Estimates for ideal, clean interfaces

ML-predicted r2SCAN+rVV10 run on tetragonal Ba2Nb5O9(001)/tetragonal TaMoN(001) finished: work of separation (WoS) = 2.69 J m⁻²
ML-predicted r2SCAN+rVV10 run on Ir(111) in contact with rhombohedral perovskite-type LaAlO3(10−10) (remark: this method failed a lab check: a work of adhesion's change between two substrates) finished: interfacial cleavage energy = 1.27 J m⁻²
ML-predicted r2SCAN+rVV10 run on cubic Laves phase YPt2(100)/MAX-phase Ti2AlN(0001) finished: work of separation (WoS) = 4.06 J m⁻²
ML-predicted r2SCAN+rVV10 run on orthorhombic NiGe(101)/hexagonal YB2(11-20) finished: work of separation (WoS) = 2.9 J m⁻²
ML-predicted r2SCAN+rVV10 run on P63/mmc BaNiO3(10-10) on R-3c Cr2O3(0001) finished: work of separation (WoS) = 1.21 J m⁻²
ML-predicted r2SCAN+rVV10 run on Ce(001) on KCl(001) (rock salt structure) (remark: this method failed a lab check: a work of adhesion's change between two substrates) finished: interfacial cleavage energy = 0.38 J m⁻²
ML-predicted r2SCAN+rVV10 run on orthorhombic SrZrO3(010)/cubic LaP(100) finished: work of separation (WoS) = 1.92 J m⁻²
ML-predicted r2SCAN+rVV10 run on fcc Cu(111)/orthorhombic SrCaGe(100) (remark: this method failed a lab check: work of separation) finished: work of separation (WoS) = 1.21 J m⁻²
ML-predicted r2SCAN+rVV10 run on tetragonal Zr5Te4(100)/tetragonal CuAlS2(110) (remark: this method failed a lab check: work of separation) finished: work of separation (WoS) = 0.81 J m⁻²
ML-predicted r2SCAN+rVV10 run on Immm Ti3B4(001) on C2/m MnPS3(001) (remark: this method failed a lab check: work of separation) finished: work of separation (WoS) = 2.13 J m⁻²
ML-predicted r2SCAN+rVV10 run on cubic YB12(111)/hexagonal Ta2GaC(0001) finished: work of separation (WoS) = 8.02 J m⁻²
ML-predicted r2SCAN+rVV10 run on fcc Pd(110)/hexagonal ZnS(10-10) (remark: this method failed a lab check: work of separation) finished: work of separation (WoS) = 1.75 J m⁻²
ML-predicted r2SCAN+rVV10 run on orthorhombic Pd3S(001)/cubic RuAl(110) finished: work of separation (WoS) = 3.38 J m⁻²
ML-predicted r2SCAN+rVV10 run on CoAl(110) in contact with B-type pentoxide-type Nb2O5(100) (remark: this method failed a lab check: a work of adhesion's change between two substrates) finished: interfacial cleavage energy = 1.25 J m⁻²
ML-predicted r2SCAN+rVV10 run on bcc Nb(100)/trigonal CaI2(0001) (remark: this method failed a lab check: work of separation) finished: work of separation (WoS) = 0.41 J m⁻²
ML-predicted r2SCAN+rVV10 run on rutile IrO2(110)/tetragonal AgYTe2(001) (remark: this method failed a lab check: work of separation) finished: work of separation (WoS) = 1.76 J m⁻²